Properties predicted by machine learning for possibly hypothetical materials (not calculations)

With ML-r2SCAN+rVV10, we obtain for monoclinic TlAsI4 (space group C2/c) a splitting of the top two valence bands of 0.022 eV.

Calculations on K2NaP3N6 (space group P21) with ML-DFT-r2SCAN yield a splitting of the top two valence bands of 0.071 eV.

With ML-DFT-r2SCAN, we obtain for trigonal CoLiFr2H6 (space group P-3m1) a splitting of the top two valence bands of 0.000 eV.

With ML-DFT-r2SCAN, we obtain for Mg3ZnCd2P4 (space group P222) a splitting of the top two valence bands of 0.004 eV.

Calculations on Cd2BrCl3 (space group P-4m2) with ML-r2SCAN+rVV10 yield a splitting of the top two valence bands of 0.001 eV.

Calculations on monoclinic C19H13N (space group C2/c) with ML-r2SCAN+rVV10 yield a splitting of the top two valence bands of 0.004 eV.

Calculations on monoclinic GeCl2 (space group C2/c) with ML-r2SCAN+rVV10 yield a splitting of the top two valence bands of 0.301 eV.

Calculations on W2Co2AlSb (space group I-42d) with ML-DFT-r2SCAN yield a splitting of the top two valence bands of 0.000 eV.

Calculations on Lu2S2BrCl (space group Pmm2) with ML-r2SCAN+rVV10 yield a splitting of the top two valence bands of 0.071 eV.

Calculations on rhombohedral Al2In2CuF15 (space group R-3c) with ML-r2SCAN+rVV10 yield a splitting of the top two valence bands of 0.001 eV.

With ML-DFT-r2SCAN, we obtain for NaTaTeO6 (space group P-31c) a splitting of the top two valence bands of 0.000 eV.

With ML-r2SCAN+rVV10, we obtain for cubic Ag3Sr2BaSb3 (space group F-43m) a splitting of the top two valence bands of 0.001 eV.